Properties predicted by machine learning for real and hypothetical materials

compound & space group & theory & shear modulus μ [GPa] \\
\hline
NbMo3S4 & P6_3/mmc & ML-r²SCAN & 73 \\